hexagonal MgHfGa (P6_3/mmc) | ML-r²SCAN | elastic constant (C13) 44 GPa
rhombohedral Zn3VNi4 (R3m) | ML-r²SCAN | elastic constant (C13) 109 GPa
rhombohedral BaB2Mg9 (R-3m) | ML-r²SCAN | elastic constant (C13) 20 GPa
monoclinic Sr3LaAu3 (C2/m) | ML-r²SCAN | elastic constant (C13) 26 GPa
orthorhombic Dy2SiS (Cmcm) | ML-r²SCAN | elastic constant (C13) 59 GPa
CaZrP (I-4) | ML-r²SCAN | elastic constant (C13) 41 GPa
orthorhombic CaNiCu (Imma) | ML-r²SCAN | elastic constant (C13) 71 GPa
S12H18MoTe4 (P-1) | ML-r²SCAN+rVV10 | elastic constant (C13) 7 GPa
monoclinic Y4Fe6SbAsO21 (Cc) | ML-r²SCAN+U | elastic constant (C13) 116 GPa
orthorhombic BaOs2Ga5 (Immm) | ML-r²SCAN | elastic constant (C13) 34 GPa
Mn3As2 (R-3m) | ML-r²SCAN | elastic constant (C13) 33 GPa
tetragonal HfMn6Sn (P4/mmm) | ML-r²SCAN | elastic constant (C13) 59 GPa
tetragonal MgHf2Cu2 (P4/mbm) | ML-r²SCAN | elastic constant (C13) 96 GPa
hexagonal CaRh3GaSi (P-6m2) | ML-r²SCAN | elastic constant (C13) 115 GPa
rhombohedral BaTi4(VO4)6 (R-3) | ML-r²SCAN | elastic constant (C13) 26 GPa
triclinic ZrAlSn2Pt2 (P-1) | ML-r²SCAN | elastic constant (C13) 94 GPa
orthorhombic DyCu2B2 (Pmm2) | ML-r²SCAN | elastic constant (C13) 88 GPa
monoclinic Zr8Pd5C12 (C2/m) | ML-r²SCAN | elastic constant (C13) 134 GPa
trigonal MgSi2 (P-3m1) | ML-r²SCAN | elastic constant (C13) 31 GPa
trigonal Zn2InCu6BAu4 (P3m1) | ML-r²SCAN | elastic constant (C13) 105 GPa
tetragonal SrYb2Zn3NiAs2 (P4/nmm) | ML-r²SCAN | elastic constant (C13) 41 GPa
SrKAlF6 (P42nm) | ML-r²SCAN+U | elastic constant (C13) 34 GPa
monoclinic Np2SnAs2 (P2_1/c) | ML-r²SCAN+rVV10 | elastic constant (C13) 43 GPa
triclinic PaCrGa3Se8 (P-1) | ML-r²SCAN+rVV10 | elastic constant (C13) 19 GPa